{"formula": "Ru3Sn(100)", "sg": "No. 221", "xc": "ML-DFT (r2SCAN)", "work function [eV]": 4.49}